Estimated by a model fitted to DFT

- film of cubic Rb$_{2}$Se (111) on trigonal SnSe$_{2}$ (0001): ML-estimated r²SCAN+rVV10 work of separation (WoS) 0.24 J/m²
- film of D03 LaMg$_{3}$ (111) on cubic MgPd (100): ML-estimated r²SCAN+rVV10 work of separation (WoS) 3.13 J/m²